Within ML-DFT (r2SCAN), Ti2SiSb3 (001) (P-4m2) is found to have a H adsorption energy (r2SCAN) of -0.11 eV.

Within ML-RPBE, Th3C4As (001) (I222) is found to have a RPBE-calculated nitrogen adsorption energy ΔE_N* of -0.99 eV.